monolayer WSe2 on TiS2; ML-r²SCAN+rVV10; energy per unit area to separate the interface into unrelaxed slabs 0.3 J m-2
Zn(10-10)/SnSe2 monolayer junction; ML-r²SCAN+rVV10; energy per unit area to separate the interface into unrelaxed slabs 0.6 J m-2
monolayer MoSe2 on VTe2; ML-r²SCAN+rVV10; energy per unit area to separate the interface into unrelaxed slabs 0.3 J m-2
IrTe2/MoSe2 monolayer junction; ML-r²SCAN+rVV10; energy per unit area to separate the interface into unrelaxed slabs 0.3 J m-2
monolayer GeSe on PtTe; ML-r²SCAN+rVV10; energy per unit area to separate the interface into unrelaxed slabs 0.4 J m-2
NbS2/MoSSe monolayer (Se side down) junction; ML-r²SCAN+rVV10; energy per unit area to separate the interface into unrelaxed slabs 0.4 J m-2
Ca2N/WS2 monolayer junction; ML-r²SCAN+rVV10; energy per unit area to separate the interface into unrelaxed slabs 1.4 J m-2
Sn(101)/GeS monolayer junction; ML-r²SCAN+rVV10; energy per unit area to separate the interface into unrelaxed slabs 0.5 J m-2
monolayer WSe2 on TaSe2; ML-r²SCAN+rVV10; energy per unit area to separate the interface into unrelaxed slabs 0.3 J m-2
Os(0001)/PtSe2 monolayer junction; ML-r²SCAN+rVV10; energy per unit area to separate the interface into unrelaxed slabs 1.8 J m-2
monolayer WSi2N4 on As(0001); ML-r²SCAN+rVV10; energy per unit area to separate the interface into unrelaxed slabs 0.3 J m-2
Sc(0001)/Bi2Se3 monolayer junction; ML-r²SCAN+rVV10; energy per unit area to separate the interface into unrelaxed slabs 5.7 J m-2
TiTe2/MoSe2 monolayer junction; ML-r²SCAN+rVV10; energy per unit area to separate the interface into unrelaxed slabs 0.3 J m-2
Pd(100)/phosphorene monolayer junction; ML-r²SCAN+rVV10; energy per unit area to separate the interface into unrelaxed slabs 3.1 J m-2
VS2/PtSe2 monolayer junction; ML-r²SCAN+rVV10; energy per unit area to separate the interface into unrelaxed slabs 0.3 J m-2
Rh(110)/BiOBr monolayer junction; ML-r²SCAN+rVV10; energy per unit area to separate the interface into unrelaxed slabs 0.8 J m-2